TlMnScSe3 (Cmcm, orthorhombic), (023)-oriented surface
functional: ML-r2SCAN+rVV10
IP: 5.07 eV